crystal & theory & remark & p-type SBH [eV] \\
\hline
film of cubic CoGa(110) on rhombohedral RbTbS$_{2}$(10$\bar{1}$4), coincidence cell 2 & ML-r2SCAN+rVV10 with HSE06 band edges & this method failed a lab check; 4f levels left out & 2.19 \\
P-3m1 Sc2C(0001) on P63mc MgTe(10-10) & ML-r2SCAN+rVV10 with HSE06 band edges & this method failed a lab check & 2.37 \\
P63/mmc Ru(0001) on Fd-3m C(110) & ML-r2SCAN+rVV10 with HSE06 band edges & this method failed a lab check & 1.01 \\
film of C49 ZrSi$_{2}$(010) on cubic SrZrO$_{3}$(100) & ML-r2SCAN+rVV10 with HSE06 band edges & this method failed a lab check & 3.86 \\